Surrogate-model predictions

Pm-3m MgPd(100) on R-3m CaCN2(01-12)
functional: estimated r²SCAN+rVV10
remark: this method failed a lab check: work of separation
work per unit area to separate the interface into two free surfaces: 0.82 J/m^2

iridium (111)–fluorite-structured cobalt disilicide (110) interface
functional: estimated r²SCAN+rVV10
remark: this method has passed no lab check, and failed one on pairs that react
reversible work per unit area to separate the interface into two free surfaces: 4.49 J/m^2

palladium (100) on a monoclinic zirconia (110) substrate
functional: estimated r²SCAN+rVV10
remark: this method failed a lab check: work of separation
work per unit area to separate the interface into two free surfaces: 1.44 J/m^2

magnesium diboride (10-11) on a RbSmO2 (0001) substrate
functional: estimated r²SCAN+rVV10
remark: this method failed a lab check: work of separation
work per unit area to separate the interface into two free surfaces: 0.34 J/m^2

PaIr3 (110) on a Cs2P3 (001) substrate
functional: estimated r²SCAN+rVV10
remark: this method failed a lab check: work of separation
work per unit area to separate the interface into two free surfaces: 0.62 J/m^2

platinum diselenide (0001) on a Ta3B2 (110) substrate
functional: estimated r²SCAN+rVV10
work per unit area to separate the interface into two free surfaces: 2.3 J/m^2

cubic boron nitride (100) on a neodymium disulfide (100) substrate
functional: estimated r²SCAN+rVV10
work per unit area to separate the interface into two free surfaces: 1.14 J/m^2

Ge4As2Te7 (0001) on a rhombohedral germanium telluride (11-20) substrate
functional: estimated r²SCAN+rVV10
work per unit area to separate the interface into two free surfaces: 0.32 J/m^2

MgAu (111) on a ScPt (110) substrate
functional: estimated r²SCAN+rVV10
work per unit area to separate the interface into two free surfaces: 2.04 J/m^2

ruthenium diboride (110) on a platinum silicide (101) substrate
functional: estimated r²SCAN+rVV10
work per unit area to separate the interface into two free surfaces: 2.92 J/m^2

indium (101) on a niobium disilicide (0001) substrate
functional: estimated r²SCAN+rVV10
work per unit area to separate the interface into two free surfaces: 1.82 J/m^2

HoRh (110) on a NaMgAs (101) substrate
functional: estimated r²SCAN+rVV10
remark: this method failed a lab check: work of separation
work per unit area to separate the interface into two free surfaces: 1.08 J/m^2